Estimates for ideal, clean interfaces

At the surrogate r²SCAN+rVV10 level, an α-Ti3AlC2 (0001)/zircon-type HfSiO4 (101) junction (remark: this method failed a lab check: work of separation) shows a work of separation of 2.1 J/m².